A fitted model's guesses:

* sodium antimonate/lanthanum gallate heterojunction, pseudomorphic on SrTiO₃(001): an ML model of a dielectric-dependent hybrid+SOC (remark: this method failed a lab check) valence-band edge of the first layer above that of the second layer -0.74 eV
* Cd14Si14Te2As22P7 (space group P21): ML-DFT (r2SCAN) (remark: without LO-TO splitting) ω_max(Γ) 461 cm⁻¹
* Ta₃Nb₂Ni₅Cl₅O₁₅ (space group P1̄, No. 2), at 300 K: ML-DFT (r2SCAN) isotope-pure lattice thermal conductivity (LTC) 4.7 W/m-K
* CaGa₂O₄ (space group Fddd, No. 70), Ca on the Ga site: ML-r2SCAN with HSE06 band edges (remark: further charges may be stable) E(0/-) - E_VBM 1.56 eV
* Sn7GeO16 (space group Immm), Sb on Ge's site: an ML model of the study of a defect (r2SCAN, against HSE06's band edges, with one trapped carrier's self-interaction removed) (remark: further charges may be stable) defect formation energy at mid-gap under the most favorable growth conditions -1.60 eV
* AgHfScS4 (space group P4122), (100) surface: ML-DFT (r2SCAN) IP 5.90 eV
* BaSiAs2S6 (space group P21/c): ML-DFT (r2SCAN) high-frequency dielectric constant ε∞ (r2SCAN) 5.34
* Bi (space group R3̄m, No. 166), lanthanum dissolved at low concentration: ML-r2SCAN+rVV10 solution energy relative to the elemental solute -1.31 eV